Estimates, from a fitted model

For each compound: ML-estimated ionization energy [eV]; ML-estimated melting point [K]; ML-estimated heat conductivity [W/(m K)]; ML-estimated incompressibility [GPa]
ordered CaS0.5Te0.5: 5.44, 2225, 5.1, 51
CdH4P6C4S4 (C2/c): 6.16, 577, 2.37, 12.9
Cs1.99K0.01AgBiBr6: 6.32, 824, 0.355, 23.8
hafnium tetrabromide: 7.77, 685, 0.90, 11.7
gallium monoxide: 6.47, 1619, 20.1, 95
ZrO1.62Se0.38: 6.81, 2312, 5.4, 162
Ag0.5Li0.5Br: 7.13, 691, 0.65, 30.4
Ag7ClF4O: 6.73, 793, 0.57, 61
Cd4AgSb3 (P63/mmc): 4.91, 728, 9.0, 50.0
S18Sb10Se3: 5.53, 757, 1.18, 27.1
Al5C3S3N5: 6.96, 1141, 8.2, 60
Ne0.99Na0.01: 15.95, 29.3, 4.15, 1.75
Ag2CsF5Pb: 6.14, 785, 0.363, 34.7
I9K3Sb2: 5.93, 772, 0.337, 12.6
CuSe2Tm: 5.48, 1482, 1.47, 60
BaClPdTe: 4.91, 1179, 1.26, 41.9